ML estimates for real and hypothetical materials:

| Formula | Symmetry | Functional | Remark | Result |
|---|---|---|---|---|
| KPrO2 (10-14) (R-3m)/BiCuS2 (001) (Pnma) | - | ML-r2SCAN+rVV10 | - | dipole-induced potential shift at the interface -1.68 eV |
| Rh9Ru2Pt | P4/mmm | ML-r2SCAN | - | reflectivity (450 nm) 78.2 % |
| BaAl(BO3)F2 | P-62c | ML-r2SCAN | - | Fröhlich coupling constant α for holes 12.3 |
| VNiSb2 | Pnma, orthorhombic | ML-r2SCAN | - | ħω_p,min 1.64 eV |
| BaCa3Ni2 | P1, triclinic | ML-r2SCAN+rVV10 | - | absorptive part of the interband relative permittivity at 1.5 eV 17.0 |
| NaPrO2 | P-1 | ML-r2SCAN shifted to the HSE06 gap | 4f levels left out | predicted absorption onset energy minus bandgap 0.175 eV |
| Sr2Ho3In4Cu7Sn8 | Cmmm, orthorhombic | ML-r2SCAN | - | absorptive part of the interband relative permittivity at 3 eV 14.5 |
| Sr4ScTaO8 | Cmmm, orthorhombic | ML-r2SCAN | - | elastic tensor component C44 64.7 GPa |
| SrPdIr2 | R-3m, rhombohedral | ML-r2SCAN | - | product of resistivity and mean free path 16.2 ×10⁻¹⁶ Ω m² |
| Li2As3P3H4 | P21/c, monoclinic | ML-r2SCAN with spin–orbit coupling | - | spin-splitting parameter α of the valence band 0.0000 eV Å |
| K2NaAsCl6 | I4/m, tetragonal | ML-r2SCAN+rVV10 shifted to the HSE06 gap | - | predicted absorption onset energy minus bandgap 0.152 eV |
| TiCu4Mg | F-43m, cubic | ML-r2SCAN | - | absorptive part of the interband relative permittivity at 1.25 eV 51.6 |
| Zr4Co2In5 | P2/m, monoclinic | ML-r2SCAN | - | transverse speed of sound 2.77 km s⁻¹ |
| BiScTe3 | R3c, rhombohedral | ML-r2SCAN shifted to the HSE06 gap with spin–orbit coupling | - | threshold energy for direct absorption of 10 per micrometer 1.22 eV |
| GaBrO4 | Pnc2, orthorhombic | ML-r2SCAN | - | Debye temperature from the mean phonon frequency 734 K |
| ScMgIrY | F-43m, cubic | ML-r2SCAN | - | atomic volume 20.5 A^3/atom |